Estimates for ideal, clean interfaces

According to ML-predicted r2SCAN+rVV10, hexagonal Ta3AlC2(0001) grown on 1T-PdTe2(0001) has an interfacial work of separation of 2.7 J m-2.
According to ML-predicted r2SCAN+rVV10, cubic LaS(100) grown on cubic GaSb(100) (remark: this method failed a lab check: work of separation) has an interfacial work of separation of 1.5 J m-2.
At the ML-predicted r2SCAN+rVV10 level, orthorhombic IrSi(011) grown on cubic LaRu2(100) shows an interfacial work of separation of 3.6 J m-2.
At the ML-predicted r2SCAN+rVV10 level, the Pt(001)–rutile-type TiO2(110) interface (remark: this method failed a lab check: a work of adhesion's change between two substrates) shows an interfacial work of separation of 1.1 J m-2.
At the ML-predicted r2SCAN+rVV10 level, Pnma MoO3(100) on P42/nmc ZrO2(100) shows an interfacial work of separation of 0.6 J m-2.
At the ML-predicted r2SCAN+rVV10 level, Cmcm YGe3(010) on Imma BaPbO3(121) (remark: this method failed a lab check: work of separation) shows an interfacial work of separation of 4.5 J m-2.
At the ML-predicted r2SCAN+rVV10 level, pyrite-type PdAs2(100) grown on tetragonal Ir3Si(001) shows an interfacial work of separation of 3.2 J m-2.
According to ML-predicted r2SCAN+rVV10, rhombohedral Bi4Se3(0001) grown on A-type Nd2O3(01-11) (remark: this method failed a lab check: work of separation) has an interfacial work of separation of 0.5 J m-2.
According to ML-predicted r2SCAN+rVV10, rhombohedral Sb(0001) grown on rhombohedral Sb2TeSe2(0001) (remark: this method failed a lab check: work of separation) has an interfacial work of separation of 0.4 J m-2.
According to ML-predicted r2SCAN+rVV10, hexagonal Mg(10-10) grown on hexagonal Ti(0001) has an interfacial work of separation of 2.5 J m-2.
According to ML-predicted r2SCAN+rVV10, cubic TbHg(111) grown on ε-GaSe(0001) (remark: this method failed a lab check: work of separation) has an interfacial work of separation of 1.3 J m-2.
At the ML-predicted r2SCAN+rVV10 level, Pm-3m YPt3(100) on P-6m2 WC(11-20) shows an interfacial work of separation of 4.4 J m-2.
According to ML-predicted r2SCAN+rVV10, hexagonal Ti(0001) grown on bcc Li(110) has an interfacial work of separation of 2 J m-2.
At the ML-predicted r2SCAN+rVV10 level, P63/mmc Co(10-11) on Pnma NdRhO3(001) (remark: this method failed a lab check: work of separation) shows an interfacial work of separation of 2.9 J m-2.
According to ML-predicted r2SCAN+rVV10, cubic LuRh2(110) grown on cubic HoTl(110) has an interfacial work of separation of 3.4 J m-2.
At the ML-predicted r2SCAN+rVV10 level, trigonal La2O2Se(01-11) grown on tetragonal CuGaS2(101) shows an interfacial work of separation of 0.5 J m-2.